Neural-network predictions for possibly hypothetical materials:

La3GaO6 [Cmc21, no. 36], chromium on the gallium site / ML-r²SCAN with HSE06 band edges (remark: further charges may be stable) / acceptor ionization energy (-1/0): 4.08 eV
Si(SeO3)2 [P21/c, no. 14], vacant oxygen site / ML-r²SCAN with HSE06 band edges (remark: further charges may be stable) / acceptor ionization energy (-1/0): 4.90 eV